# Learned estimates of DFT results

Q: What does ML-HSE06 + SOC give for the junction between InAsP (P fraction 0.625) and In0.3125Al0.6875As0.875P0.125 grown on InP0.9375Sb0.0625(001) (remark: this method failed a lab check)?
A: The valence band offset ΔEv (positive if lower in In0.3125Al0.6875As0.875P0.125) is 0.0 eV.

Task: estimate the ML-HSE06 + SOC result for the junction between Al0.0625Ga0.9375As0.25P0.75 and AlAsP (P fraction 0.25) grown on GaP(001) (remark: this method failed a lab check).
Answer: valence band offset ΔEv (positive if lower in AlAs0.75P0.25) 0.2 eV

Q: What does ML-HSE06 + SOC give for In0.8125Al0.1875As0.6875P0.3125/In0.25Al0.75As0.875Sb0.125 on InP(001) (remark: this method failed a lab check)?
A: The valence band offset ΔEv (positive if lower in In0.25Al0.75As0.875Sb0.125) is 0.0 eV.

Task: estimate the ML-HSE06 + SOC result for the junction between SiGe (Ge fraction 0.875) and AlAsP (P fraction 0.875) grown on Si0.25Ge0.75(001) (remark: this method failed a lab check).
Answer: valence band offset ΔEv (positive if lower in AlAs0.125P0.875) 1.4 eV

Q: What does ML-HSE06 + SOC give for the junction between In0.25Ga0.75As0.4375P0.5625 and InGaP (In fraction 0.75) grown on GaAs(110) (remark: this method failed a lab check)?
A: The valence band offset ΔEv (positive if lower in In0.75Ga0.25P) is 0.1 eV.

Task: estimate the ML-HSE06 + SOC result for the junction between InGaAs (In fraction 0.25) and AlAsSb (Sb fraction 0.25) grown on GaAs(001) (remark: this method failed a lab check).
Answer: valence band offset ΔEv (positive if lower in AlAs0.75Sb0.25) 0.2 eV

Task: estimate the ML-HSE06 + SOC result for the junction between GaAsSb (Sb fraction 0.6875) and AlAsSb (Sb fraction 0.9375) grown on CdSe0.1875Te0.8125(110) (remark: this method failed a lab check).
Answer: valence band offset ΔEv (positive if lower in AlAs0.0625Sb0.9375) 0.4 eV

Task: estimate the ML-HSE06 + SOC result for the junction between ZnCdSe (Zn fraction 0.375) and GaSb grown on GaSb(001) (remark: this method failed a lab check).
Answer: valence band offset ΔEv (positive if lower in GaSb) -1.3 eV